Surrogate-model predictions

baddeleyite-type HfO2, defect pair of a Be-for-Hf substitution and a Mg-for-Hf substitution
functional: surrogate HSE06 hybrid DFT
pairing energy for Be_Hf[0] + Mg_Hf[0] → (Be_Hf–Mg_Hf)[0] (positive means attraction): 1.46 eV